crystal, symmetry, case, method, remark, trap level Et − Ev (+1/0) [eV]
ScV3Pb3O15 (scandium vanadium lead oxide), "P-1, no. 2", Cl_{O} defect, ML-r2SCAN with HSE06 band edges, further charges may be stable, 2.50